ML-r²SCAN with HSE06 band edges predicts that VSb2 on CdSe(0001) (remark: this method failed a lab check) has an n-type SBH of 0.0 eV.

ML-r²SCAN predicts that Rb2RaNb2O7 (C2/m) has an average electron effective mass of 0.7 m_0.

ML-r²SCAN predicts that Ag2MgSiSe4 (I-4) has an ε$_{∞}$ of 6.2.

ML-r²SCAN predicts that SnIn$_{4}$S$_{7}$ (Pmn2$_{1}$) has an average electron effective mass of 0.5 m_0.